1L-GeS/HfSiS interface by ML-r²SCAN+rVV10 with HSE06 band edges (remark: this method failed a lab check) → n-type barrier height 1.54 eV
1L-WSe$_2$/NiTe$_2$ interface by ML-r²SCAN+rVV10 with HSE06 band edges (remark: this method failed a lab check) → n-type barrier height 1.06 eV
monolayer PtTe2 on As(0001) by ML-r²SCAN+rVV10 with HSE06 band edges (remark: this method failed a lab check) → n-type barrier height 0.44 eV